Machine-learning estimates, not calculations

crystal; space group; case; theory; result
diamond; -; B on C's site next to Mo on C's site; estimated HSE06; binding energy associated with B_C(-1) + Mo_C(+2) → B_C–Mo_C(+1) 2.94 eV
4H-SiC; -; vanadium dopant on a Si site next to an Al dopant on a C site; ML-estimated hybrid DFT (HSE06); binding energy (positive if they attract) (Al_C(0) + vanadium_Si(+1) → Al_C–vanadium_Si(+1)) 1.14 eV
zinc-blende GaSb; -; complex of the gallium vacancy and an oxygen interstitial; ML-HSE06; binding energy (positive if they attract) (v_Ga(-3) + O_i(0) → v_Ga–O_i(-3)) 0.24 eV
wurtzite AlN; -; single As atom replacing N adjacent to one H atom in an interstitial position; ML-HSE06; binding energy (Fermi level at the conduction band's bottom) 0.28 eV
rutile SnO2; -; one Be atom in place of a host Sn atom paired with the Se-on-O substitution at nearest-neighbour distance; ML-estimated HSE06; binding energy (positive if they attract) (Fermi level at the valence band's top) 4.01 eV
bixbyite In2O3; -; vacant O site beside Mo in place of one In atom; estimated HSE06; energy released by the reaction Mo_In(+1) + v_O(+1) + e⁻ → Mo_In–v_O(+1) 0.37 eV
β-Ga2O3; -; Be on Ga's site next to Sr on Ga's site; estimated HSE06; binding energy for all-neutral constituents 1.29 eV
diamond-cubic Ge; Fd-3m; Ni on Ge's site next to interstitial Mn; ML-estimated HSE06; binding energy (positive if they attract) (Fermi level at the valence band's top) 0.87 eV